Estimated by a model fitted to DFT

{"compound": "wurtzite AlN", "space_group": "P63mc", "system": "Mn on Al's site next to Zn on Al's site", "method": "estimated hybrid DFT (HSE06)", "complex binding energy (isolated defects minus complex) for neutral defects [eV]": 1.13}
{"compound": "ferroelectric orthorhombic hafnia", "system": "Y-on-Hf substitution adjacent to interstitial Cu", "method": "ML-estimated hybrid DFT (HSE06)", "remark": "shallow levels aren't counted", "donor level (+/0) above E_v [eV]": 2.48}
{"compound": "monoclinic ZrO2", "space_group": "P21/c", "system": "Cd on Zr's site next to Y on Zr's site", "method": "ML-estimated hybrid DFT (HSE06)", "complex binding energy (isolated defects minus complex) for neutral defects [eV]": 0.88}
{"compound": "α-aluminum oxide", "space_group": "No. 167", "system": "F-on-O substitution adjacent to a K-on-Al substitution", "method": "ML-predicted hybrid DFT (HSE06)", "remark": "shallow levels aren't counted", "transition level (-/3-) above E_v [eV]": 8.02}